At the ML-DFT-r2SCAN level, Zr2Co3GeAl2 (space group No. 156) shows a C44 of 83.4 GPa. At the ML-DFT-r2SCAN level, bismuth oxide (Bi3O4) (space group No. 225) shows a C44 of 18.6 GPa. According to ML-DFT-r2SCAN, the Sm-Pd-Sn compound SmPdSn (space group No. 189) has a C44 of 56.4 GPa. According to ML-DFT-r2SCAN, the In-Ag-Cu compound In2Ag5Cu2 (space group No. 123) has a C44 of 41.3 GPa. At the ML-DFT-r2SCAN level, the Mg-Ag-Ga compound MgAg2Ga3 (space group No. 65) shows a C44 of 18.3 GPa. At the ML-r2SCAN+rVV10 level, C4H13Br3MnO6Ru2 (space group No. 2) shows a C44 of 10.0 GPa. According to ML-DFT-r2SCAN, Au8RuCu2Al2Nb6 (space group No. 160) has a C44 of 47.2 GPa. According to ML-DFT-r2SCAN, Tm4Fe4Si4TeS (space group P63/mmc) has a C44 of 55.8 GPa. At the ML-DFT-r2SCAN level, the Y-Zr-Ir compound Y5ZrIr4 (space group No. 123) shows a C44 of 46.5 GPa. According to ML-DFT-r2SCAN, tin titanium sulfide (SnTiS3) (space group No. 62) has a C44 of 20.9 GPa. At the ML-DFT-r2SCAN level, Te2TaPd9 (space group No. 123) shows a C44 of 43.1 GPa. According to ML-DFT-r2SCAN, WRu5Pt2 (space group I4/mmm) has a C44 of 207.8 GPa. At the ML-r2SCAN+U level, K4MgAs2O7F2 (space group No. 74) shows a C44 of 23.9 GPa. At the ML-DFT-r2SCAN level, ytterbium gold antimonide (YbAuSb) (space group No. 186) shows a C44 of 29.4 GPa. At the ML-r2SCAN+rVV10 level, Y4PtTe2Se (space group P2/m) shows a C44 of 47.2 GPa. At the ML-DFT-r2SCAN level, Sc6P3Te2S (space group No. 12) shows a C44 of 74.7 GPa.